Surrogate-model predictions for materials that may not exist.

Q: What does ML-HSE06 + spin-orbit coupling give for the interface of In₀.₅Al₀.₃₇₅Ga₀.₁₂₅As with GaP grown on In₀.₃₇₅Al₀.₆₂₅As(001) (remark: this method failed a lab check)?
A: The barrier height for electrons going from In₀.₅Al₀.₃₇₅Ga₀.₁₂₅As to GaP is -0.01 eV.

Q: What does ML-HSE06 + spin-orbit coupling give for the interface of Zn₀.₁₈₇₅Cd₀.₀₆₂₅Mg₀.₇₅Te with HgₓCd₁₋ₓTe (x = 0.0625) grown on InSb(110) (remark: this method failed a lab check)?
A: The barrier height for electrons going from Zn₀.₁₈₇₅Cd₀.₀₆₂₅Mg₀.₇₅Te to Hg₀.₀₆₂₅Cd₀.₉₃₇₅Te is -0.75 eV.

Q: What does ML-HSE06 + spin-orbit coupling give for GaSb/AlAs0.25Sb0.75 on Al0.125Ga0.875Sb(110) (remark: this method failed a lab check)?
A: The barrier height for electrons going from GaSb to AlAs₀.₂₅Sb₀.₇₅ is 0.36 eV.

Q: What does ML-HSE06 + spin-orbit coupling give for the interface of CdO with GaN grown on GaN(101̄0) (remark: this method failed a lab check)?
A: The barrier height for electrons going from CdO to GaN is 1.38 eV.

Task: estimate the ML-HSE06 + spin-orbit coupling result for the interface of MgS with CdₓMg₁₋ₓS (x = 0.125) grown on ZnS₀.₅Te₀.₅(001) (remark: this method failed a lab check).
Answer: barrier height for electrons going from MgS to Cd₀.₁₂₅Mg₀.₈₇₅S -0.30 eV

Q: What does ML-HSE06 + spin-orbit coupling give for Si0.84375Ge0.15625/Si0.28125Ge0.65625Sn0.0625 on Si0.72Ge0.28(001) (remark: this method failed a lab check)?
A: The barrier height for electrons going from Si₀.₈₄₃₇₅Ge₀.₁₅₆₂₅ to Si₀.₂₈₁₂₅Ge₀.₆₅₆₂₅Sn₀.₀₆₂₅ is 0.27 eV.

Q: What does ML-HSE06 + spin-orbit coupling give for the interface of Si₁₋ₓGeₓ (x = 0.75) with Ga grown on Si₀.₇₅Ge₀.₂₅(001) (remark: this method failed a lab check)?
A: The barrier height for electrons going from Si₀.₂₅Ge₀.₇₅ to Ga is 0.07 eV.

Task: estimate the ML-HSE06 + spin-orbit coupling result for the interface of ZnTe with InₓGa₁₋ₓAs (x = 0.9375) grown on Hg₀.₁₈₇₅Cd₀.₈₁₂₅Se(110) (remark: this method failed a lab check).
Answer: barrier height for electrons going from ZnTe to In₀.₉₃₇₅Ga₀.₀₆₂₅As -1.58 eV